Compound & Functional & Conduction band offset (film relative to the substrate) [eV] \\
\hline
B1 LiH (100)/rhombohedral Sb2Te3 (0001) heterostructure & ML-r2SCAN+rVV10 with HSE06 band edges & 3.27 \\